formula  symmetry  theory  TD derived from the average phonon frequency [K]
SmAl2In2Sn8Au7  Pm  ML-r2SCAN  209
Cs2Zr3SiSnO11  C2/c  ML-r2SCAN  683
WV  Cmmm  ML-r2SCAN  377
Mg3Zn3Cr2N8  P-3m1  ML-r2SCAN  762
SrTaF7  P21/m  ML-r2SCAN  550
InCu11O17  P63/mmc  ML-r2SCAN  707
Cs3PbF7  Cm  ML-r2SCAN  332
Nb4Ga4SnBi7  C2/m  ML-r2SCAN  232
monoclinic TbNbO4  -  ML-r2SCAN  695
Ca2MgF6  Immm  ML-r2SCAN  532
WPd9Zn2  P4/mmm  ML-r2SCAN  272
Pt7Co6  R-3m  ML-r2SCAN  286
Li5Au2  R-3m  ML-r2SCAN  413
Ca2SrO2F2  I4/mmm  ML-r2SCAN  495
RbAlW2O8  C2/c  ML-r2SCAN  750
Er(OH)2I  P2_1/m  ML-r2SCAN+rVV10  1358